Estimates, from a fitted model

Columns: ML-estimated volume per atom V₀ [Å^3]; ML-estimated bulk modulus [GPa]; ML-estimated room-temperature thermal conductivity [W m⁻¹ K⁻¹]
Tb2NCl3, 22, 51, 1.6
NaP2O4, 13.8, 27.1, 2.6
B3S8, 21, 13.9, 4.8
Ni2Sc2Ge4O13, 11.5, 144, 4.5
orthorhombic PtEuBi2 (space group Cmcm, no. 63), 26, 64, 11
Bi2Ti2Na2Ba3F22, 14.8, 40.5, 0.79
Rb2S3I4O20, 15.6, 26.3, 1.0
RbKMo0.9W0.1P2S9, 26, 15.5, 1.1
KCaPH12O10, 9.7, 30.1, 0.9
Rb2MnCo(CN)6, 17.0, 42.9, 2.2
cubic Ga2Ba3Si3O12 (space group Ia-3d, no. 230), 13.0, 121, 3.3
C5H3I2OAs, 17.8, 8.8, 1.8
Gd2Mg2O5 (space group Pna21), 12.2, 139, 2.7
KRuH2Se2O9, 13.4, 27.9, 1.5
Fe0.6Mg0.38Mn0.014Sr0.006CO3, 9.8, 116, 4.6
Mo3Lu2Ba6O18, 14.7, 113, 1.8